Estimates, from a fitted model

ML-estimated forbidden gap [eV]
Cs2SeBr6: 2.2
In3Ge5N9O: 2.5
Cd0.9Hg0.1S: 2.1
Na2MgGe2S6: 3.0
Bi2Se0.15Te2.85: 0.19
Lu(AsS2)3: 1.7
AlInAg2Te3.7Se0.3: 1.5
TiPbS3: 0.9